Formula, Symmetry, Functional, Remark, Result
monoclinic Sr₃Pt₄Bi₂, "C2/m, No. 12", ML-r2SCAN+rVV10, -, bulk modulus 69 GPa
CdZr deposited on a-ZrO₂, -, ML-r2SCAN, a learned potential made the glass; this method failed a lab check, effective work function 3.70 eV
monoclinic tristrontium aluminate, "P2₁, No. 4", ML-HSE06+D3, -, predicted band gap 5.25 eV
Pm3Ni3Sn2P6Pd20, R-3m, ML-r2SCAN, -, shear modulus 45.3 GPa
crystalline Hf₃NiN₄ deposited on a-HfO₂, -, ML-r2SCAN, a learned potential made the glass, unrelaxed work of separation 2.39 J/m²
"amorphous SiO₂/HfO₂ with a mixed-oxide dipole layer (75% Ca, 25% W)", -, ML-r2SCAN, a learned potential made the glass; this method failed a lab check; the HfO2 is largely crystalline, threshold shift -0.674 V
AuAl4Be8, I-42m, ML-r2SCAN, -, bulk modulus 119 GPa
RuAl(110)–SiO₂(0001) (quartz structure) interface, -, ML-r2SCAN+rVV10 with HSE06 band edges, -, electron barrier 2.49 eV
amorphous S83La17 oxynitride with 18% N, -, ML-r2SCAN, a learned potential made the glass, formation energy -2.06 eV/atom
"amorphous HfZrYOxNy (Hf:Zr:Y = 82:16:2, O:N = 64:36)", -, ML-r2SCAN, a learned potential made the glass, static dielectric constant 24.4
tetragonal MgMnCd₃Hg₃S₈(102) surface, "I4̄2m, No. 121", ML-r2SCAN, -, ionization energy 5.90 eV
orthorhombic GaAlSe₃, "Pnma, No. 62", ML-r2SCAN+rVV10, -, static dielectric constant 8.9